# Properties predicted by machine learning for possibly hypothetical materials (not calculations)

arsenic-antimony-sulfur glass (35 at.% As, 25 at.% Sb and 40 at.% S) | ML-r2SCAN+rVV10 (remark: a learned potential made the glass) | formation energy 0.0 eV/atom
Ga$_{27}$P$_{26}$N (P1), B substitutional on N | ML-DD-RSH-CAM (remark: further charges may be stable) | transition level above valence band (0/-1) 0.5 eV
C$_{28}$H$_{40}$O$_{2}$ (P-1) | ML-DFT (r2SCAN) (remark: without LO-TO splitting) | top optical phonon 3174 cm⁻¹
LaBTe3 (Pna21) | ML-DFT (r2SCAN) | electronic permittivity 9
Y$_{2}$Pd$_{2}$Au (P4/mbm) | ML-DFT (r2SCAN) | plasma frequency 4.1 eV
In0.4375Al0.5625Sb/Al0.375Ga0.625Sb on In0.125Al0.875Sb(110) | ML-HSE06 + spin-orbit coupling (remark: this method failed a lab check) | hole barrier from the first layer into the second 0.0 eV
trigonal CaZn$_{2}$P$_{2}$(0001) grown on trigonal selenium(10-10) | ML-r2SCAN+rVV10 with HSE06 band edges | valence offset (film less substrate) 0.8 eV
Rb$_{2}$ZnGe$_{2}$O$_{6}$ (P1) | ML-hybrid DFT (HSE06) | predicted band gap 4.8 eV
Ti$_{2}$AlN/zinc selenide (001) interface | ML-DFT (r2SCAN) | interface energy -0.9 J/m²
La$_{5}$Ce$_{4}$H$_{6}$O$_{17}$F$_{3}$ (P6$_{3}$mc) | ML-DFT (r2SCAN) | mean electron mass 48 electron masses
Mg3Zn2CdS6 (I-42d), Zn on S's site, in the growth that favours it most | ML-r2SCAN+rVV10 with HSE06 band edges (remark: further charges may be stable) | formation energy with Fermi level in mid gap 2.9 eV
Mg$_{5}$Zn$_{5}$Se$_{2}$O$_{8}$ (Fmm2), O-on-Zn antisite defect | ML-hybrid DFT (HSE06) (remark: further charges may be stable) | transition level above valence band (+1/0) 0.5 eV
Li2Al2TeSe3 (C2/m), O on Te's site, in the growth that favours it most | ML-r2SCAN+rVV10 with HSE06 band edges (remark: further charges may be stable) | formation energy with Fermi level in mid gap 1.7 eV
LaNbO$_{4}$ (C2/c), (010) facet | ML-DFT (LDA) | surface energy 0.8 J/m²
IrTiW4 (F-43m), (311) surface | ML-DFT (r2SCAN) | surface energy 3.2 J/m²
LaIr2In7 (I4/mmm) | ML-DFT (r2SCAN) | predicted band gap 0.0 eV
ZrGe$_{39}$C$_{40}$ (Pm) | ML-DFT (r2SCAN) | shear modulus 153 GPa
I4/mmm La2BiO2(103) on F-43m CdS(100) | ML-r2SCAN+rVV10 with HSE06 band edges (remark: this method failed a lab check) | electron barrier 0.1 eV
Ra$_{5}$Li$_{5}$Lu$_{5}$S$_{6}$O$_{9}$ (Cm) | ML-DFT (r2SCAN) | mean electron mass 0.8 electron masses
Zr$_{2}$Pd$_{3}$Pt$_{3}$ (P31m), (2-1-13) facet | an ML model of the study of adsorption in HSE06 (starting from r2SCAN+rVV10's structures) | adsorption energy of H by HSE06 -0.8 eV
CdZnSi$_{2}$P$_{4}$ (I-4), In substitutional on Cd | ML-r2SCAN with HSE06 band edges (remark: further charges may be stable) | transition level above valence band (0/-1) 2.2 eV
NZP-type RbZr$_{2}$(PO$_{4}$)$_{3}$ | ML-DFT (r2SCAN) | energy of formation -3.0 eV per atom
BaNdO$_{2}$Br (Pmc2$_{1}$) | ML-DFT (r2SCAN) | hole mass 3 m_e
Ca$_{3}$Mn$_{7}$Al$_{10}$Si$_{16}$ (C2/m), (20-1) facet | an ML model of the study of adsorption in HSE06 (starting from r2SCAN+rVV10's structures) | adsorption energy of CO by HSE06 -1.5 eV